Learned estimates of DFT results for real and hypothetical materials (not simulated directly):

crystal & symmetry & system & functional & remark & result \\
\hline
Ag₆Au₂Mn₉Pd & No. 3 & - & ML-r²SCAN & - & ωp 3.48 eV \\
CrMo₄W₄ (001) surface & No. 69 & - & an ML model of the study of adsorption in HSE06 (starting from r2SCAN's structures) & - & adsorption energy E_ads of NH₃ calculated with the HSE06 hybrid functional -1.05 eV \\
amorphous Si80H15O5 at 2.188 g/cm³ & - & - & ML-r2SCAN+rVV10 & a learned potential made the glass & Young's modulus of elasticity 92 GPa \\
melt-quenched amorphous 35Ta₂O₅–39.2BaO–21TiO₂–4.9Al₂O₃ (mol%) & - & - & ML-r2SCAN with HSE06's shift & a learned potential made the glass; this method failed a lab check & estimated optical band gap (Tauc) 4.66 eV \\
Ni₂Ti₅ & No. 15 & - & ML-r²SCAN & - & ωp 1.64 eV \\
WSi₂ (101) (molybdenum disilicide structure) with a TiAl (101) overlayer & - & - & ML-r2SCAN+rVV10 & this method failed a lab check & work of separation 3.60 J/m^2 \\
KBS4O14 & Cc & - & ML-r2SCAN+rVV10 & - & modulus of elasticity in shear 12.3 GPa \\
Al₂NbNi & No. 225 & neutral niobium vacancy (V_Nb), niobium-rich environment & ML-r²SCAN & - & formation energy 0.40 eV \\
Cl₃F₄NbOTe & No. 8 & - & ML-HSE06 & - & estimated bandgap energy 4.68 eV \\
ErFO & No. 166 & interstitial hydrogen atom (Hᵢ) & an ML model of the study of a defect (r2SCAN, against HSE06's band edges) & further charges may be stable & defect formation energy for a midgap Fermi level, minimized over the allowed atomic chemical potentials 1.63 eV \\
La₀.₆P₀.₄O₁.₉ on top of Si & - & - & ML-r2SCAN with hybrid band edges & a learned potential made the glass; this method failed a lab check & electron barrier height 2.88 eV \\
β-AlInₓGa₁₋ₓO₃ (x = 0.5)–β-(AlₓGa₁₋ₓ)₂O₃ (x = 0.75) heterointerface on β-Ga₂O₃(001) & - & - & an ML model of a dielectric-dependent hybrid+SOC & this method failed a lab check & electron barrier from the first layer into the second layer 1.12 eV \\
BaPt2Sn & Pnma & Ba and Pt on each other's sites, charge: 0 & ML-r²SCAN & - & defect formation energy E_form of a closely spaced antisite pair 3.62 eV \\
HfO₆Si₂ & No. 30 & - & ML-r2SCAN+rVV10 & - & formation energy per atom -3.27 eV atom⁻¹ \\
Sr4FeTe & Pnma & (013) surface & ML-r²SCAN & - & work function φ 2.55 eV \\
amorphous Ga43Hf42Ti15 oxide & - & - & ML-r2SCAN with HSE06's shift & a learned potential made the glass; this method failed a lab check & estimated optical band gap (Tauc) 4.35 eV \\
NSiV₂ & No. 194 & - & ML-r²SCAN & - & ωp 3.92 eV \\
SrH₁₄C₁₂I₄O₆ & No. 12 & - & ML-r2SCAN+rVV10 & - & modulus of elasticity in shear 6.9 GPa \\
NaTaO3/K0.5Na0.5TaO3 on AgNbO3(001) & - & - & an ML model of a dielectric-dependent hybrid+SOC & this method failed a lab check & hole barrier from the first layer into the second layer -0.06 eV \\
GeTaF7 & P21 & - & ML-r2SCAN and r2SCAN+rVV10 & - & optical dielectric constant 2.68 \\
GaN (10-10) contacted by TiRu & - & - & ML-r²SCAN & - & specific interfacial energy 1.36 J/m^2 \\
Ni2Ge6Ir3O & Cm & - & ML-r2SCAN+rVV10 & - & estimated bandgap energy 0.00 eV \\
RuS₂ & No. 205 & arsenic incorporated on the sulfur sublattice (As_S) & ML-HSE06 & further charges may be stable & (0/1+) CTL above the VBM 0.36 eV \\
GaPd₉Sn₂ & No. 123 & - & ML-r²SCAN & - & modulus of elasticity in shear 49.1 GPa \\